Predictions of a model fitted to DFT (not calculations):

ZnCl2 (I-42d), (110) surface by ML-r²SCAN => surface energy 0.26 J/m²